1. amorphous In52Mn23Pb14La11 oxide: ML-r2SCAN+rVV10 (remark: a learned potential made the glass) Young's modulus 78 GPa
2. amorphous Hf–Si–Al–O–N (24.5 at.% Hf, 9.2 at.% Si, 1.8 at.% Al, 52.8 at.% O and 11.6 at.% N): ML-r2SCAN+rVV10 (remark: a learned potential made the glass) Young's modulus 138 GPa
3. amorphous GeS (atomic ratio Ge:S = 18:82): ML-r2SCAN+rVV10 (remark: a learned potential made the glass) Young's modulus 10.9 GPa
4. amorphous TaSiH (atomic ratio Ta:Si:H = 66:13:21, 1.864 g/cc): ML-r2SCAN+rVV10 (remark: a learned potential made the glass) Young's modulus 163 GPa
5. amorphous CoFeAlSi (atomic ratio Co:Fe:Al:Si = 67:22:3:8): ML-r²SCAN (remark: a learned potential made the glass; the modulus is about 15% above a fully relaxed glass's) Young's modulus 161 GPa
6. amorphous P49S46Ge5 oxide: ML-r2SCAN+rVV10 (remark: a learned potential made the glass) Young's modulus 48.4 GPa
7. amorphous Fe55Si20Ta25: ML-r²SCAN (remark: a learned potential made the glass; the modulus is about 15% above a fully relaxed glass's) Young's modulus 168 GPa
8. amorphous WCoMo (atomic ratio W:Co:Mo = 61:28:11): ML-r²SCAN (remark: a learned potential made the glass; the modulus is about 15% above a fully relaxed glass's) Young's modulus 206 GPa
9. amorphous Ni78B13C9: ML-r²SCAN (remark: a learned potential made the glass; the modulus is about 15% above a fully relaxed glass's) Young's modulus 130 GPa
10. amorphous SiSbSe (atomic ratio Si:Sb:Se = 5:7:88): ML-r2SCAN+rVV10 (remark: a learned potential made the glass) Young's modulus 12.7 GPa
11. amorphous Al–Si–Sr–Hf–O–N (16.5 at.% Al, 12.2 at.% Si, 8.7 at.% Sr, 6.1 at.% Hf, 30 at.% O and 26.6 at.% N): ML-r2SCAN+rVV10 (remark: a learned potential made the glass) Young's modulus 127 GPa
12. amorphous Sn21Hf12.3O66.7: ML-r2SCAN+rVV10 (remark: a learned potential made the glass) Young's modulus 135 GPa